Surrogate-model predictions

{"compound": "cubic LaPd₃(100) grown on hexagonal WC(112̄0)", "method": "ML-predicted r2SCAN+rVV10", "interface separation energy [J m⁻²]": 3.61}
{"compound": "P63/mmc Ru(0001) on R-3m NaN3(01-12)", "method": "ML-predicted r2SCAN+rVV10", "remark": "this method failed a lab check: work of separation", "interface separation energy [J m⁻²]": 0.74}